# Predictions of a model fitted to DFT for materials that may not exist (not calculations)

crystal & functional & remark & work of separation [J/m²] \\
\hline
cubic ErNiSb(110) covered by tetragonal SrTiN$_2$(001) & ML-r2SCAN+rVV10 & this method failed a lab check & 1.03 \\